{"compound": "NaNbCrO6", "space_group": "Pca21", "method": "ML-HSE06", "ε_inf": 3.9}
{"compound": "orthorhombic Ag2ZnYF7", "space_group": "Imm2", "method": "ML-HSE06", "ε_inf": 2.4}
{"compound": "tetragonal GeAs2Te3", "space_group": "P4_12_12", "method": "ML-HSE06, on the structure from r²SCAN+rVV10", "high-frequency dielectric constant (HSE06)": 16}
{"compound": "cubic Hf3SnO8", "space_group": "P-43m", "method": "ML-HSE06", "ε_inf": 4.5}
{"compound": "orthorhombic Si5O(PO4)6 (silicon oxide phosphate)", "space_group": "Pmc2_1", "method": "ML-r²SCAN", "ε_inf": 2.4}
{"compound": "K2CoF6", "space_group": "P4/n", "method": "ML-r²SCAN+U and HSE06", "ε_inf": 2.3}
{"compound": "triclinic Sr2Co(RuO3)3", "space_group": "P-1", "method": "ML-HSE06", "ε_inf": 6.6}
{"compound": "ZnMnSe2", "space_group": "R3m", "method": "ML-r²SCAN", "clamped-ion permittivity ε∞ computed with the r2SCAN functional": 6.2}
{"compound": "WTe3O12", "space_group": "P21", "method": "ML-HSE06", "ε_inf": 4.2}
{"compound": "tetragonal C8H9F8N4NiP", "space_group": "P4/nmm", "method": "ML-r²SCAN", "clamped-ion permittivity ε∞ computed with the r2SCAN functional": 2.5}
{"compound": "monoclinic NaNb2CuO8", "space_group": "Cm", "method": "ML-r²SCAN", "clamped-ion permittivity ε∞ computed with the r2SCAN functional": 6.8}
{"compound": "monoclinic LiCuSiS3", "space_group": "P2_1", "method": "ML-HSE06", "ε_inf": 5.0}